Values estimated by a neural network for materials that may not exist:

crystal & functional & remark & energy of formation [eV atom⁻¹] \\
\hline
amorphous S56Bi44 oxide & ML-r²SCAN+rVV10 & a learned potential made the glass & -1.7 \\
62.9ZrO$_{2}$·14.3La$_{2}$O$_{3}$·22.9SrO glass & ML-r²SCAN+rVV10 & a learned potential made the glass & -3.6 \\
71.8HfO$_{2}$·17.4TiO$_{2}$·8.2ZrO$_{2}$·2.6Al$_{2}$O$_{3}$ glass & ML-r²SCAN+rVV10 & a learned potential made the glass & -3.6 \\
Fe$_{61}$Nb$_{16}$B$_{23}$ glass & ML-r²SCAN & a learned potential made the glass & 0.0 \\
(HfO$_{2}$)$_{0.96}$(ZrO$_{2}$)$_{0.04}$ glass & ML-r²SCAN+rVV10 & a learned potential made the glass & -3.7 \\
Ga$_{32}$Ge$_{30}$Sb$_{38}$ glass & ML-r²SCAN+rVV10 & a learned potential made the glass & 0.1 \\
Co$_{31}$C$_{51}$N$_{13}$O$_{5}$ glass (density 2.547 g/cm³) & ML-r²SCAN+rVV10 & a learned potential made the glass & 0.2 \\
Si$_{0.73}$Y$_{0.27}$O$_{1.114}$N$_{0.501}$ glass & ML-r²SCAN+rVV10 & a learned potential made the glass & -2.6 \\